Machine-learning estimates, not calculations

Task: estimate the ML-estimated DFT-HSE06 result for the (Sn_Ga + Li_Ga) complex in gallium(III) nitride (GaN) (remark: shallow levels aren't counted).
Answer: (0/-1) acceptor level below the conduction band 2.41 eV

Q: What does ML-estimated DFT-HSE06 give for N on O's site next to Sn on Hf's site in monoclinic HfO2 in P21/c?
A: The association energy for neutral pair from neutral constituents (energy released on pairing) is 0.31 eV.

Q: What does estimated DFT-HSE06 give for the (Siᵢ + Cuᵢ) complex in silicon (Si)?
A: The association energy for Cuᵢ⁰ + Siᵢ⁻¹ -> (Cuᵢ-Siᵢ)⁻¹ (energy released on pairing) is 1.59 eV.

Q: What does estimated DFT-r2SCAN give for Zr diffusing interstitially in zinc-blende ZnS (4+ charge state)?
A: The migration barrier is 1.88 eV.

Task: estimate the ML-DFT-HSE06 result for the (Mo_Sn + Al_Sn) complex in rutile stannic oxide.
Answer: association energy for Al_Sn⁻¹ + Mo_Sn⁺¹ -> (Al_Sn-Mo_Sn)⁰ (energy released on pairing) 0.57 eV

Task: estimate the ML-estimated DFT-HSE06 result for the (Coᵢ + Hf_Zr) complex in monoclinic zirconium dioxide in P2₁/c (remark: shallow levels aren't counted).
Answer: (+1/0) donor level above the valence band 3.94 eV

Task: estimate the ML-predicted DFT-HSE06 result for the (P_O + C_Si) complex in α-quartz silicon dioxide (remark: shallow levels aren't counted).
Answer: (+1/0) donor level above the valence band 3.65 eV

Task: estimate the ML-DFT-HSE06 result for the (Li_Al + C_Al) complex in sapphire (aluminum oxide) (remark: shallow levels aren't counted).
Answer: (-3/-5) transition level above the valence band 6.78 eV

Task: estimate the ML-predicted DFT-HSE06 result for the (Nᵢ + F_O) complex in A-type lanthana.
Answer: association energy for F_O⁺¹ + Nᵢ⁺² -> (F_O-Nᵢ)⁺³ (energy released on pairing) -0.18 eV

Task: estimate the estimated DFT-HSE06 result for Na on Mo's site next to interstitial F in 2H-MoS2 in P63/mmc.
Answer: association energy for Na_Mo⁻¹ + Fᵢ⁻¹ -> (Na_Mo-Fᵢ)⁻² (energy released on pairing) 0.71 eV

Q: What does surrogate DFT-HSE06 give for the (V_N + P_N) complex in β-silicon nitride in P6₃/m?
A: The association energy for P_N⁰ + V_N⁻¹ -> (P_N-V_N)⁻¹ (energy released on pairing) is 1.2 eV.

Task: estimate the estimated DFT-r2SCAN result for Ta migration by the interstitial mechanism in ZnTe in F-43m (zinc-blende, charge +5).
Answer: migration barrier 1.98 eV

Q: What does estimated DFT-r2SCAN give for Lu migration by the interstitial mechanism in HfZrO4 in Pc (ordered ferroelectric, charge +1)?
A: The migration barrier is 1.97 eV.

Task: estimate the ML-predicted DFT-HSE06 result for the (Coᵢ + F_O) complex in C-type yttria (remark: shallow levels aren't counted).
Answer: (+3/+2) triple donor level above the valence band 1.97 eV

Task: estimate the ML-estimated DFT-HSE06 result for the (Nᵢ + Zn_Ca) complex in fluorite calcium fluoride (remark: shallow levels aren't counted).
Answer: (+4/+3) transition level above the valence band 0.15 eV

Task: estimate the ML-DFT-r2SCAN result for Ru migration by the interstitial mechanism in AlN in P63mc (wurtzite, charge 0).
Answer: migration barrier 1.45 eV

Q: What does surrogate DFT-HSE06 give for the (Y_Ga + Sn_Ga) complex in IGZO (InGaZnO₄) in P2/m (ordered mixed crystal)?
A: The association energy for neutral pair from neutral constituents (energy released on pairing) is 0.03 eV.

Task: estimate the surrogate DFT-HSE06 result for the (Sr_Ga + Al_Ga) complex in beta-gallium(III) oxide in C2/m (remark: shallow levels aren't counted).
Answer: acceptor ionization energy (0/-1) 0.95 eV

Q: What does ML-estimated DFT-HSE06 give for interstitial Mn next to interstitial Ni in diamond-cubic Ge in Fd-3m?
A: The association energy for Mnᵢ⁺² + Niᵢ⁰ -> (Mnᵢ-Niᵢ)⁺² (energy released on pairing) is 0.21 eV.

Task: estimate the surrogate DFT-HSE06 result for the (V_O + W_Al) complex in rhombohedral LAO.
Answer: association energy for W_Al⁺¹ + V_O⁺² -> (W_Al-V_O)⁺³ (energy released on pairing) 0.37 eV

Task: estimate the ML-predicted DFT-HSE06 result for the (W_Si + Si_Hf) complex in zircon-type hafnium orthosilicate.
Answer: association energy for Si_Hf⁰ + W_Si⁺² -> (Si_Hf-W_Si)⁺² (energy released on pairing) 0.63 eV

Task: estimate the ML-estimated DFT-r2SCAN result for W diffusing interstitially in gallium(III) arsenide (GaAs) (2+ charge state).
Answer: migration barrier 1.32 eV

Q: What does ML-estimated DFT-HSE06 give for S on C's site next to Sb on C's site in C in Fd-3m?
A: The association energy for S_C⁺² + Sb_C⁺¹ -> (S_C-Sb_C)⁺³ (energy released on pairing) is -3.34 eV.

Task: estimate the ML-predicted DFT-HSE06 result for Ga diffusing interstitially in zinc(II) selenide (ZnSe) (3+ charge state).
Answer: migration barrier 1.23 eV